Machine-learning estimates for materials that may not exist (not simulated directly).

compound  space group  method  electron effective mass [m_e]
Hg11Ga4N4Br16  C2/m  ML-r2SCAN+rVV10  0.6
MgGaRhO4  Imma  ML-r²SCAN  0.6
MgAl2O2S2  R-3m  ML-r2SCAN+rVV10, without spin-orbit coupling, over all directions  0.5
As3H15C7N7  P-1  ML-r2SCAN+rVV10  2.5
rhombohedral MoN3Sc  R3c  ML-r²SCAN  1.0
cubic Br6F2MnTl6  Fm-3m  ML-r2SCAN+U+rVV10  0.4
monoclinic MnC2O4·2H2O  C2/c  ML-r2SCAN+U  5
monoclinic Mg4Mo2O9  C2/c  ML-r2SCAN+U  6
stannite-type Cu2MgS4Sn  -  ML-r²SCAN  0.18
trigonal Al2Ba3O8Zr  P-3m1  ML-r²SCAN  1.2
tetragonal F4PbSr  P4/mmm  ML-r²SCAN  0.6
triclinic C18H18Cs2O  P-1  ML-r2SCAN+rVV10  6
NiAl5O9  Cc  ML-r2SCAN+U  7
monoclinic Cl6CsMnSr  C2  ML-r2SCAN+U+rVV10  12
Lu2GeO5  Cmc21  ML-r2SCAN+rVV10  0.4
tetragonal AlPaS4  I41/amd  ML-HSE06 + spin-orbit coupling  7
orthorhombic FeS5ScSr2  Cmc21  ML-r²SCAN  10
MgGe5O10  P1  ML-r2SCAN+U  1.2
rhombohedral As3Ba7Br4CaSb  R3m  ML-r2SCAN+rVV10  0.5
monoclinic AlBa2NSi  P21/m  ML-r2SCAN+rVV10  0.5
tetragonal HfO8SrV2  I-4m2  ML-r²SCAN  1.1
C12H8F2N2O2Os  Pc  ML-r2SCAN+rVV10  6
orthorhombic AgCl3K2  Pnma  ML-r2SCAN+rVV10  0.5
Li8Y6MgMn2Bi2Se19  R-3m  ML-r²SCAN  0.7
rhombohedral KNbO6Sr3  R-3c  ML-r²SCAN  1.8
monoclinic F5OZn3  C2/m  ML-r2SCAN+U  0.8
Ba3Ca3GeIrO12  C2/c  ML-r2SCAN+rVV10  9
triclinic LuMo5ReS6Se2  P1  ML-r2SCAN+rVV10  2.0
tetragonal Fr2H7KMg2  I4/mmm  ML-r²SCAN  0.5
triclinic Cl9Cs2CuMnRb2  P-1  ML-r2SCAN+U+rVV10  4
monoclinic MoO7V2  Cc  ML-r²SCAN  2.6
BaYAuSe2Te  Cmcm  ML-r2SCAN+rVV10  0.8